Estimates for ideal, clean interfaces

* CoPt(101) (P4/mmm) on a ScNbO4(010) (P2/c) substrate: estimated r2SCAN+rVV10 (remark: this method failed a lab check: work of separation) W_sep 0.98 J/m²
* I4/mcm Cr5B3(001) on Cmcm Gd3NbO7(010): estimated r2SCAN+rVV10 (remark: this method failed a lab check: work of separation) W_sep 1.89 J/m²
* Ta2GaC(0001) (P63/mmc) on an Ir2Si(010) (Pnma) substrate: estimated r2SCAN+rVV10 W_sep 5.95 J/m²
* IrO2(110) (P42/mnm) on a WP2(021) (Cmc21) substrate: estimated r2SCAN+rVV10 W_sep 2.21 J/m²
* Ag(001)/Mo-terminated SrMoO3(001) interface: estimated r2SCAN+rVV10 (remark: this method has passed no lab check, and failed one on pairs that react) W_sep 1.27 J/m²
* TiAl(101)/VN(110) interface: estimated r2SCAN+rVV10 (remark: this method has passed no lab check, and failed one on pairs that react) W_sep 3.76 J/m²
* R-3m KErTe2(10-14) on Pnma GdScO3(100): estimated r2SCAN+rVV10 W_sep 0.86 J/m²
* Nb(110)/OsB2(210) interface: estimated r2SCAN+rVV10 (remark: this method has passed no lab check, and failed one on pairs that react) W_sep 4.56 J/m²
* NiSb(10-11) (P63/mmc) on a SiS2(010) (Ibam) substrate: estimated r2SCAN+rVV10 (remark: this method failed a lab check: work of separation) W_sep 0.7 J/m²
* PtSn(10-10) (P63/mmc) on a Pt(100) (Fm-3m) substrate: estimated r2SCAN+rVV10 W_sep 3.17 J/m²
* CaF2(111) (Fm-3m) on an YSF(0001) (P63/mmc) substrate: estimated r2SCAN+rVV10 W_sep 1.15 J/m²
* P63/mmc Ti3Al(0001) on Fm-3m CaS(100): estimated r2SCAN+rVV10 (remark: this method failed a lab check: work of separation) W_sep 1.13 J/m²